Al2BaSi (P4/nmm, No. 129) by ML-r2SCAN meta-GGA -> Drude plasma energy ħΩ_p 3.43 eV
OsPb3 electrode on HfO2 by ML-r2SCAN meta-GGA (remark: a learned potential made the glass) -> rigid work of separation 0.21 J/m²
Pt3Ta3C (Fd-3m, No. 227), (Pt_Ta + Ta_Pt) defect complex, charge: 0 by ML-r2SCAN meta-GGA -> close anti-site pair energy 1.73 eV
amorphous Se80Al20 oxynitride with 33% N by ML-r2SCAN meta-GGA (remark: a learned potential made the glass) -> predicted bandgap energy with band tails included 2.29 eV
TiO2/AlGaAs2 by ML-r2SCAN with hybrid band edges (remark: a learned potential made the glass; this method failed a lab check) -> ΔEc (TiO2 minus AlGaAs2) -0.16 eV
ZnSe/Al0.625Ga0.375As0.4375Sb0.5625 heterostructure grown on GaSb(001) by ML-HSE06 with spin–orbit coupling (remark: this method failed a lab check) -> barrier height for holes going from ZnSe to Al0.625Ga0.375As0.4375Sb0.5625 -0.83 eV
SnSrS2 (R-3m, No. 166), (10-119) facet by an ML model of the study of adsorption in HSE06+D4 (starting from r2SCAN+rVV10's structures) -> CO adsorption energy (HSE06+D4) -0.30 eV
InRhAg2 (P4/mmm, No. 123), (001) facet by ML-r2SCAN meta-GGA -> surface energy per unit area 1.18 J/m²
Fm-3m Co2MnSi(110) on Pnma YF3(010) by ML-r2SCAN+rVV10 (remark: this method failed a lab check) -> W_sep 0.49 J/m²
GaCoNb4 (Cmmm, No. 65) by ML-r2SCAN meta-GGA -> predicted band-gap energy 0.00 eV
Sr2RhS4 (C2/m, No. 12), (Rh_Sr + Sr_Rh) defect complex, charge: 0 by ML-r2SCAN meta-GGA -> close anti-site pair energy 2.94 eV
ZnGa3Si3As2 (P4/mbm), (101) surface by ML-RPBE -> energy of adsorption of OH (GGA-RPBE) -0.68 eV
Sn3InCuS8 (Cm, No. 8) by ML-r2SCAN+rVV10 -> effective hole mass 1.18 m₀
a-Al–Hf–Si–O–N (20.4 at.% Al, 10.4 at.% Hf, 9.2 at.% Si, 40.2 at.% O and 19.8 at.% N) by ML-r2SCAN with HSE06's shift (remark: a learned potential made the glass; this method failed a lab check) -> predicted band gap energy by the Tauc method 4.39 eV
In0.625Al0.0625Ga0.3125P/GaAs on InP(110) by ML-HSE06 with spin–orbit coupling (remark: this method failed a lab check) -> barrier height for electrons going from In0.625Al0.0625Ga0.3125P to GaAs -0.29 eV
Rh, isolated Cu solute atom by ML-r2SCAN meta-GGA -> solution energy relative to the elemental solute 0.30 eV